Rough figures, taken from calculations and perturbed at random.

We consider the H-vacancy pair ($\mathrm{H_{i}}$–$\mathrm{V_{B}}$) in h-boron nitride, for which the approximate PBE0 transition level above valence band (0/-1) is about 1.64 eV.
What does approximate PBE0 give for the transition level above valence band (+1/-1) of the H-vacancy pair ($\mathrm{H_{i}}$–$\mathrm{V_{Zn}}$) in IGZO (P2/m, an ordered alloy) (remark: the host may rearrange around v_Zn–H_i(+1))? about 0.81 eV.
For a system consisting of the Cl-Cl pair (ClSe–ClSe) in zinc selenide (remark: the host may rearrange around Cl_Se–Cl_Se(0)), the approximate hybrid DFT (HSE06) transition level above valence band (+2/0) is about 2.3 eV.
Using approximate DFT (r2SCAN), we find that the transition level above valence band (+1/-1) for H at an interstitial site ($\mathrm{H_{i}}$) in cubic scandium oxide is about 2.77 eV.
In this work, the transition level above valence band (0/-1) for the Zn-Zn pair (ZnAl–ZnAl) in α-alumina (R$\bar{3}$c) at the approximate hybrid DFT (HSE06) level is about 0.8 eV.
For the transition level above valence band (+2/+1) for B on N's site next to Mg on B's site in h-BN (P63/mmc), the approximate PBE0 value is about 2.40 eV.
Applied to the vacancy-C pair (VO–CO) in monoclinic gallium oxide, approximate PBE0 gives the transition level above valence band (+2/0) as 3.03 eV.
Based on approximate hybrid DFT (HSE06), the transition level above valence band (0/-2) for O on As's site next to Si on As's site in zinc-blende GaAs (F-43m) (remark: the host may rearrange around O_As–Si_As(-2)) is estimated at 1.46 eV.
Evaluating the transition level above valence band (0/-2) for Ge on Y's site next to Ge on Y's site in cubic Y2O3 (Ia-3) with approximate hybrid DFT (HSE06) gives 4.1 eV.
If approximate hybrid DFT (HSE06) is used for the K-Mg pair ($\mathrm{K_{i}}$–$\mathrm{Mg_{Si}}$) in alpha-quartz silica, the resulting transition level above valence band (0/-1) is about 1.86 eV.
The approximate PBE0 value of the transition level above valence band (-1/-2) for the N-Hf pair (NO–HfAl) in theta-alumina (C2/m) is about 7.24 eV.
For the Ti-N pair (TiHf–NO) in zircon-type hafnium silicate, the transition level above valence band (+2/+1) expected from approximate hybrid DFT (HSE06) is about 1.4 eV.
Going by approximate hybrid DFT (HSE06), the transition level above valence band (0/-1) for the P-Na pair (PTe–NaCd) in cadmium telluride (remark: the host may rearrange around Na_Cd–P_Te(0); a lower state of Na_Cd–P_Te(0) may be missing) should be about 0.6 eV.
The approximate DFT (r2SCAN) data give the transition level above valence band (+5/+1) for the Cl-C pair (ClO–CO) in beta-gallium oxide (remark: C_O–Cl_O(+5) may not be converged; the host may rearrange around C_O–Cl_O(+5)) as 0.92 eV.
